Estimates for ideal, clean interfaces

compound  method  remark  result
hcp Os(10-10) covered by rock-salt ThSe(100)  estimated r2SCAN+rVV10  -  separation work 3.74 J/m²
tetragonal Ni3P(110) covered by cubic LaS(100)  estimated r2SCAN+rVV10  -  separation work 1.99 J/m²
α-MoB(001) covered by orthorhombic Ag3Sn(001)  estimated r2SCAN+rVV10  -  separation work 2.17 J/m²
P-421m BaS3(100) on P42/mnm SnO2(110)  estimated r2SCAN+rVV10  -  separation work 1.39 J/m²
I41/amd YSi2(001) on Pm-3m NdCd(110)  estimated r2SCAN+rVV10  -  separation work 2 J/m²
I41/amd LuPO4(100) on P63/mmc WSe2(0001)  estimated r2SCAN+rVV10  -  separation work 0.32 J/m²
cubic SrF2(111) covered by orthorhombic Y3Ge4(001)  estimated r2SCAN+rVV10  this method failed a lab check: work of separation  separation work 0.83 J/m²
film of Pb(001) on TiO2(110) (rutile structure)  estimated r2SCAN+rVV10  this method failed a lab check: a work of adhesion's change between two substrates  ideal work of separation (W_sep) 0.71 J/m²